Surrogate-model predictions

Q: What does ML-predicted r2SCAN give for substitutional Mg on the C sublattice diffusing with a C vacancy with charge -1 in SiC (space group P63mc) (4H)?
A: The energy barrier for diffusion (excluding formation) is 4.45 eV.

Q: What does ML-HSE06 give for Mn migration by the interstitial mechanism in HfO2 (space group P21/c) (monoclinic, charge 0)?
A: The rate-limiting migration barrier is 2.65 eV.